Machine-learning estimates, not calculations

formula & theory & remark & interface separation energy [J/m^2] \\
\hline
hafnium monosilicide (110) (Pnma) grown on Ca$_3$Ti$_2$O$_7$(100) (Cmc2$_1$) & ML-predicted r2SCAN+rVV10 & this method failed a lab check: work of separation & 1.15 \\
HoHg(100) (Pm$\bar{3}$m) grown on alumina(11$\bar{2}$3) (R$\bar{3}$c) & ML-predicted r2SCAN+rVV10 & this method failed a lab check: work of separation & 2.57 \\